Rough figures, taken from calculations and perturbed at random

With approximate HSE06, we obtain for substitutional Al on the Hf sublattice next to Sr in place of one Hf atom in Hf0.5Zr0.5O2 in hafnia's polar orthorhombic form, with Hf and Zr in alternate (001) planes (remark: the host may rearrange around Al_Hf–Sr_Hf(-1)) a position of the -1/-3 level above the VBM of 2.14 eV.
Calculations on the C_O-Sn_Hf pair in monoclinic HfO2 (P21/c) with approximate HSE06 (remark: some electrons of C_O–Sn_Hf(-4) may be the host's own) yield a binding energy (positive if they attract) (C_O(-2) + Sn_Hf(-2) → C_O–Sn_Hf(-4)) of -1.3 eV.
With approximate HSE06, we obtain for interstitial vanadium diffusion in ZnTe (zinc telluride) (F-43m) (zinc-blende, q=+2, unpaired electrons: 3) (remark: The search reached its limit of time before it had tried every likely hop, so a lower path is likelier than usual) a barrier to long-range migration in three dimensions of 1.44 eV.
Calculations on Ni(i)(0) in ZrO2 (P21/c) (monoclinic) with approximate r2SCAN yield a migration enthalpy (within the (1 0 0) plane) of 2.15 eV.
Calculations on Sn on Ga moving with a neighbouring V_Ga in the -2 charge state in GaN (wurtzite) with approximate r2SCAN yield a rate-limiting migration barrier (within the (0 0 1) plane) of 2.47 eV.
Calculations on F occupying one O site and an interstitial H atom side by side in alpha-quartz SiO2 (P3221) with approximate HSE06 yield a +2/0 level, VBM-referenced of 3.08 eV.
With approximate HSE06, we obtain for the S_As-Se_As complex in zinc-blende GaAs (remark: the host may rearrange around S_As–Se_As(0)) a binding energy in the neutral charge state of 0.74 eV.
Calculations on Ga on Au moving with a neighbouring V_Au in fcc Au with approximate r2SCAN yield a kinetic barrier to long-range diffusion (in all three dimensions) of 0.38 eV.
With approximate HSE06, we obtain for interstitially diffusing Mn, q = +2 in bulk hexagonal BN (unpaired electrons: 5) a migration energy (within the (0 0 1) plane) of 0.23 eV.
With approximate HSE06, we obtain for the first-neighbour pair formed by a single Ti atom replacing Hf and one F atom in place of a host O atom in HfSiO4 (I41/amd) a binding energy (attraction positive) for F_O(+1) + Ti_Hf(-1) → F_O–Ti_Hf(0) of 0.83 eV.
With approximate HSE06, we obtain for Pt on Si's site next to Se on Si's site in Si-I a +2/+1 thermodynamic level (from VBM) of 0.39 eV.
With approximate HSE06, we obtain for the N_O-H_i pair in quartz-type GeO2 a (+1/0) level measured from the valence band maximum of 1.23 eV.
With approximate r2SCAN, we obtain for migration of interstitial Au in C (Fd-3m) (diamond-cubic, charge -1) a migration barrier (in all three dimensions) of 7.25 eV.
Calculations on Ca at a site normally held by Al adjacent to one Cl atom in place of a host O atom in α-Al2O3 with approximate HSE06 yield a +2/+1 ionization level above the VBM of -0.15 eV.
With approximate HSE06, we obtain for a nearest-neighbor pair of a tellurium vacancy and a cadmium vacancy in zinc-blende CdTe a transition level above valence band (+2/0) of -0.24 eV.
Calculations on Sb in interstitial configuration carrying total charge +5 in garnet Y3Al5O12 with approximate HSE06 (remark: In r2SCAN a form with the displaced host atom further from the guest, or the host further rearranged, lies up to 0.6 eV below the lowest compact form) yield a migration enthalpy (in all three dimensions) of 2.25 eV.